Machine-learning estimates for materials that may not exist (not first-principles results)

Pnma PdSi(101) on a Fm-3m KI(100) substrate by ML-r2SCAN+rVV10 with HSE06 band edges (remark: this method failed a lab check) → electron injection barrier 2.2 eV
Pmmn CuTe(001) on a Pnma BaCu2S2(100) substrate, lattice match 3 by ML-r2SCAN+rVV10 with HSE06 band edges (remark: this method failed a lab check) → electron injection barrier 1.6 eV